amorphous Ti-Al-O-N (cation ratio Ti:Al = 97:3, N/(N+O) = 0.3)
functional: ML-r2SCAN with HSE06's shift
remark: a learned potential made the glass; this method failed a lab check
estimated Tauc gap: 3.12 eV

Ni3Sn4 on Ge(110)
functional: ML-DFT (r2SCAN)
interface energy: 0.76 J/m²

amorphous SiO2/HfO2 with a mixed-oxide dipole layer (75% Sc, 25% V)
functional: ML-DFT (r2SCAN)
remark: a learned potential made the glass; this method failed a lab check; the HfO2 is largely crystalline
threshold shift: -0.151 V

BiCdTe (No. 1)
functional: ML-r2SCAN+rVV10
bulk modulus: 27.9 GPa

cubic zirconium nitride (100)/cubic Sc4C3 (110) stack
functional: ML-r2SCAN+rVV10 with HSE06 band edges
remark: this method failed a lab check
electron barrier: 0.68 eV

CsSc(CO3)2 (C2/c)
functional: ML-DFT (r2SCAN)
remark: without LO-TO splitting
highest zone-center phonon: 1535 cm⁻¹

C impurity in HCP Co at T = 600 K
functional: ML-DFT (r2SCAN)
free energy of segregation to grain boundaries: -0.56 eV

interface between AuMg and a-Al2O3
functional: ML-DFT (r2SCAN)
remark: a learned potential made the glass
unrelaxed work of separation: 1.65 J/m²

ZrTe2O8 (P2), interstitial Co
functional: an ML model of the study of a defect (r2SCAN, against HSE06's band edges, with one trapped carrier's self-interaction removed)
remark: further charges may be stable
defect's formation energy in mid-gap, under the growth that favours it: 0.14 eV

BaBe2S3 (No. 6)
functional: ML-r2SCAN+rVV10 and PBEsol+U
electronic permittivity: 5.25

In0.8125Ga0.1875As/MgS0.3125Se0.6875 on In0.25Ga0.75As(001)
functional: ML-HSE06+SOC
remark: this method failed a lab check
hole barrier from the first layer into the second: 2.05 eV

Sr(001) on ZnO(11−20) (wurtzite structure)
functional: ML-r2SCAN+rVV10
remark: this method failed a lab check
work of separation: 1.63 J/m²

Ca2ZrO4 (P4122), (210) surface, from the bulk band edges
functional: ML-hybrid DFT (HSE06)
ionization energy: 6.19 eV

Zr2NbC3 (No. 70), pair of Zr_C and C_Zr antisite defects, charge: 0
functional: ML-DFT (r2SCAN)
energy to exchange two nearby atoms: 11.00 eV

C15H17NO2 (P-1), (001) surface, from the bulk band edges
functional: ML-r2SCAN+U
ionization energy: 5.17 eV

VN2O7 (P1), O migration by the vacancy mechanism, charge: -2, path: the easiest
functional: ML-r2SCAN on a learned potential's paths
migration barrier: 0.64 eV

HfGeF6 (No. 148)
functional: ML-r2SCAN+rVV10
formation energy: -3.31 eV per atom

GaB4As5 (No. 82), B_Ga defect
functional: ML-hybrid DFT (HSE06)
remark: further charges may be stable
transition level above valence band (0/-1): 1.68 eV

Hf2BiN (P63/mmc)
functional: ML-DFT (r2SCAN)
phonon-limited resistivity at 300 K: 28.3 μΩ cm

GeTeS (010) surface (No. 9)
functional: ML-r2SCAN+rVV10
ionization energy: 5.52 eV

Sn2MoO6 (Cc)
functional: ML-r2SCAN+U
estimated band gap: 1.14 eV

PdF2 (No. 136)
functional: ML-r2SCAN+U and HSE06
static dielectric constant: 5.48

IMnLa2O8 (No. 12)
functional: ML-r2SCAN+U
electron effective mass: 3.6 electron masses

interface between Pd3Be and a-HfO2
functional: ML-DFT (r2SCAN)
remark: a learned potential made the glass
unrelaxed work of separation: 1.67 J/m²